Task: estimate the ML-DFT-HSE06 result for lithium metaaluminate [Fd$\bar{3}$m].
Answer: estimated band gap 8.24 eV